Crystal  Space group  Functional  Estimated band gap [eV]
KNbZnAsF<sub>12</sub>  C2  ML-DFT-r2SCAN  1.81
KZnSeF  P-1  ML-DFT-r2SCAN  2.75
NaCaYCl<sub>6</sub>  P-31c  ML-r2SCAN+rVV10  5.57
CsTh<sub>3</sub>N<sub>4</sub>  R-3m  ML-r2SCAN+rVV10  0.00
RaRuO<sub>5</sub>  Imm2  ML-DFT-r2SCAN  0.83
Ag<sub>3</sub>CrSe<sub>4</sub>  P-3m1  ML-DFT-r2SCAN  0.00
Ti<sub>8</sub>Re<sub>7</sub>Si  Pm-3m  ML-DFT-r2SCAN  0.00
Sc<sub>8</sub>CO<sub>3</sub>  R-3m  ML-DFT-r2SCAN  0.00
HfTi6Cu2  C2/m  ML-DFT-r2SCAN  0.00
C23H27BrO4  P1  ML-r2SCAN+rVV10  3.64
FeRh<sub>2</sub>Os  Cmcm  ML-DFT-PBEsol  0.00
MnRh<sub>3</sub>B  Pm-3m  ML-DFT-r2SCAN  0.00